PbTiO3 (space group P21/c) was studied in ML-DFT (r2SCAN), where its me* equals 1.83 mₑ. Within ML-r2SCAN+rVV10, BaCaGaSbO6 (space group R3) is found to have a me* of 0.31 mₑ. CaZn3S4 (space group Cmc21) was studied in ML-r2SCAN+rVV10, where its me* equals 0.265 mₑ. Within ML-DFT (r2SCAN), Sr2SCl2 (space group I4/mmm) is found to have a me* of 0.60 mₑ.